Approximate values: calculated results with some random noise added.

Entry for a defect pair of a vacancy on the Al sublattice and a substitutional C impurity at the Al site (V_Al–C_Al) in α-Al2O3: approximate HSE (+3/+2) triple donor level above the valence band = about 0.30 eV.
The approximate HSE value of the (0/-1) acceptor level above the valence band for a defect pair of substitutional S and substitutional In (S_Ge–In_Ge) in diamond-cubic Ge (Fd-3m, cubic) (remark: a level of In_Ge–S_Ge(-1) may be missing) is 0.4 eV.
At the approximate HSE level, the (+2/+1) double donor level above the valence band for a defect pair of a substitutional S impurity at the O site and a substitutional Cu impurity at the Zn site (S_O–Cu_Zn) in B4 ZnO (remark: Cu_Zn–S_O can rearrange into a lower defect) is 0.5 eV.
Checked the approximate HSE (-1/-3) transition level above the valence band for a defect pair of substitutional N and substitutional B (N_Ge–B_Ge) in alpha-Ge and got 1.03 eV.
The short answer is that the approximate HSE (+5/+3) transition level above the valence band for a defect pair of a substitutional N impurity at the O site and a substitutional Ge impurity at the In site (N_O–Ge_In) in bixbyite In2O3 (Ia-3, cubic) (remark: the host may rearrange around Ge_In–N_O(+5); Ge_In–N_O(+5) may not be converged) is 0.60 eV.
Note that the approximate HSE (-2/-4) transition level above the valence band for a defect pair of an O interstitial and a substitutional Ge impurity at the Zr site (O_i–Ge_Zr) in monoclinic ZrO2 (P21/c, monoclinic) is about 4.2 eV.
The predicted (+7/+5) transition level above the valence band for a defect pair of a substitutional N impurity at the O site and a substitutional C impurity at the O site (N_O–C_O) in monoclinic ZrO2 (remark: C_O–N_O(+7) may not be converged; a level of C_O–N_O may be missing), using approximate HSE, is about 0.44 eV.
